Learned estimates of DFT results for real and hypothetical materials:

Compound & Symmetry & Theory & K_0 [GPa] \\
\hline
W3As4 & Cmmm & ML-GGA-PBEsol & 143 \\